Machine-learning estimates for materials that may not exist (not first-principles results):

Compound & Space group & Case & Method & Remark & Result \\
\hline
Sr$_3$BaMnO$_6$ & R$\bar{3}$c & - & ML-r2SCAN+U & - & hole mass 4.3 mₑ \\
Rb$_2$In$_{18}$CoNi$_3$ & Cmmm & - & ML-r2SCAN meta-GGA & - & enthalpy of formation -0.13 eV per atom \\
BaCaInN & Cmcm & migration of the N vacancy, path: the easiest & ML-r2SCAN on a learned potential's paths & - & migration barrier E$_m$ 1.34 eV \\
ReO$_3$ deposited on c-BN(110) & - & - & ML-r2SCAN with HSE06 band edges & this method failed a lab check & barrier height Φ$_{Bn}$ 4.35 eV \\